tetragonal Hf3SiO8 [I-42m, tetragonal], Hf vacancy hopping, ion charge: 4, path: the easiest / ML-r2SCAN on a learned potential's paths / diffusion barrier: 2.97 eV
trigonal GeSb4Se7 [P-3m1, trigonal], Ge vacancy hopping, ion charge: 2, path: the easiest / ML-r2SCAN+rVV10 on a learned potential's paths / diffusion barrier: 1.38 eV
cubic CdSe [F-43m, cubic], Cd vacancy hopping, ion charge: 2, path: the easiest / ML-HSE06 on a learned potential's paths / diffusion barrier: 0.89 eV
orthorhombic CoHf3C [Cmcm, orthorhombic], C vacancy hopping, path: the easiest / ML-r2SCAN on a learned potential's paths / diffusion barrier: 3.02 eV
Mg3MnSe4 [Cm], Mg migration by the interstitial mechanism, charge: 2, path: the easiest / ML-r2SCAN on a learned potential's paths / diffusion barrier: 0.66 eV
hexagonal CuNb2Ge [P6_3/mmc, hexagonal], Cu interstitial migration, path: the easiest / ML-r2SCAN on a learned potential's paths / diffusion barrier: 0.29 eV
tetragonal Ag3SbS4 [I-42m, tetragonal], Ag vacancy hopping, ion charge: 1, path: the easiest / ML-HSE06 on a learned potential's paths / diffusion barrier: 0.39 eV
InGaIrO6 [P-31c], O migration by the vacancy mechanism, charge: -2, path: the easiest / ML-HSE06 on a learned potential's paths / diffusion barrier: 1.25 eV
tetragonal Ca2Mg [I4_1/amd, tetragonal], Ca vacancy hopping, path: the easiest / ML-r2SCAN on a learned potential's paths / diffusion barrier: 0.32 eV
rhombohedral Rh2Sr3O9 [R-3c, rhombohedral], Rh interstitial migration, ion charge: 2, path: the easiest / ML-HSE06 on a learned potential's paths / diffusion barrier: 0.79 eV
orthorhombic MoLaS3 [Pnma, orthorhombic], La interstitial migration, ion charge: 2, path: the easiest / ML-HSE06 on a learned potential's paths / diffusion barrier: 1.06 eV
orthorhombic AgY4S2 [Cmcm, orthorhombic], S vacancy hopping, path: the easiest / ML-r2SCAN on a learned potential's paths / diffusion barrier: 2.25 eV